Approximate values from a learned model for known or invented materials (not first-principles results):

ML-HSE06 hybrid DFT gives Mn₂CoO₅ in I4₁/amd, tetragonal an estimated band gap of 1.76 eV.
ML-r2SCAN meta-GGA predicts that melt-quenched amorphous gallium tantalum oxynitride (Ga₀.₇₅Ta₀.₂₅O₁.₅₄₈N₀.₁₃₅) (remark: a learned potential made the glass) has a formation energy of -2.34 eV/atom.